Crystal  Space group  Functional  Hole Fröhlich coupling constant
NaAlP2O7 (sodium aluminium diphosphate)  P2_1/c  ML-r²SCAN  8
ErHP4O12  P2_1/c  ML-r²SCAN  12
TbOCl  P4/nmm  ML-r²SCAN  5
Ag2Y2TeS3  Cm  ML-r²SCAN  1.2